Predictions of a model fitted to DFT for materials that may not exist

[ML-r²SCAN+rVV10] Pt(111) deposited on Ti-terminated CaTiO3(010) (orthorhombic perovskite type) (remark: this method failed a lab check): work of separation = 1.31 J/m²
[ML-DFT (r2SCAN)] Ir2Pd(0001) surface [No. 164]: surface energy = 1.89 J/m²
[ML-r²SCAN+rVV10] C12H13NO4S [No. 2]: hole mass = 9.4 m_e
[ML-r²SCAN+rVV10] bcc Mo(110) on cubic YH2(111), fit 4 (remark: this method failed a lab check): work of separation = 2.59 J/m²
[ML-r²SCAN+rVV10 with HSE06 band edges] Fm-3m LuS(100) on Pbcn BiVO4(010) (remark: this method failed a lab check): electron barrier = 0.26 eV
[ML-r²SCAN+rVV10 with HSE06 band edges] C2/m Al2O3(100) on Imma Zn2SiO4(011) [spinel (111)]: valence offset (film less substrate) = -0.50 eV
[ML-r²SCAN with HSE06's shift] a-ScBOx (Sc:B = 63:37) (remark: a learned potential made the glass; this method failed a lab check): predicted Tauc gap = 5.78 eV
[ML-DFT (r2SCAN)] palladium [No. 225], dilute limit of Pt doping: heat of solution from its element = -0.10 eV
[ML-r²SCAN+rVV10] zinc pyroarsenate(101) surface [No. 15]: ionization potential = 7.89 eV
[ML-DFT (r2SCAN)] CaLaNMg3 [No. 69]: resistivity at 300 K = 39.3 μΩ cm
[ML-r²SCAN+rVV10] InGaTe2 [P63mc]: predicted band gap = 0.60 eV
[ML-RPBE] Zn2Fe3RhO8(11-20) surface [No. 166]: adsorption energy of H by RPBE = -1.07 eV
[ML-r²SCAN with HSE06 band edges] ZnAl2GeN4 [No. 121], Se-for-N substitution (remark: further charges may be stable): transition level above valence band (0/-1) = 4.10 eV
[ML-r²SCAN+rVV10 with HSE06 band edges] W(110) deposited on Sc2O3(110) (bixbyite type): electron barrier = 1.75 eV
[ML-DFT (r2SCAN)] Li2SiS3 [No. 9], Li_Si + Si_Li antisite pair, charge: 0: energy to exchange two nearby atoms = 2.19 eV
[ML-DFT (r2SCAN)] Hg3As4O8 [No. 13]: static permittivity = 10.2